Estimates, from a fitted model

For each compound: ML-estimated average atomic volume [Å³ per atom]; ML-estimated thermal expansion coefficient α [10⁻⁶ K⁻¹]
Br7 Co1 S1 is 31.3 31.8
H2 N1 O3 Rb1 Se1 is 14.51 34.2
Au2 Na3 S11 is 23.6 25.9
H4 Li2 Ni1 O7 Si6 is 12.82 14.5
NiTe(H2C)2 is 12.13 22.4
Cs2SrBr2I2O6 is 24.1 33.5
Pt0.25La0.75 is 31.2 11.6
BH4CP is 10.94 25.2
Al2 C1 Cu1 Ti3 is 13.79 9.8
Br7 Gd1 Te1 (P1, no. 1) is 34.8 28.3
Os0.95Ta0.05B2 is 9.14 5.4
Br3 Rb1 Zn1 is 32.6 32.9
N3 O6 Rb1 Zn1 is 13.66 27.1
B2 Cu1 S6 Sn1 is 18.76 12.4
NaHf2InSe5 is 25.7 14.8
Cd5 Ge6 Tm4 is 21.1 16.0
Ca3 Ga1 N3 is 16.21 13.3
C4 K1 N1 O8 (Cmcm, no. 63) is 12.93 30.3
Sr3Tb2B12MoO27 is 11.37 8.1
Dy1 H1 O5 W1 is 11.69 9.3
Bi7 Cs4 Te12 is 39.4 22.1
In12 K2 S12 Sn3 Te1 is 26.7 15.9
Bi1 Co1 O2 is 13.73 11.1
CdH6C2SClO is 12.30 25.4